Estimates for ideal, clean interfaces

At the estimated r2SCAN+rVV10 level, the TaS₃(10-2) [P2₁/m]/NdPdBi(100) [F-43m] interface (remark: this method failed a lab check: work of separation) shows a work of separation (WoS) of 1.02 J m⁻².

At the estimated r2SCAN+rVV10 level, Im-3m Cr(110) on Cmcm NbB(010) shows a work of separation (WoS) of 3.93 J m⁻².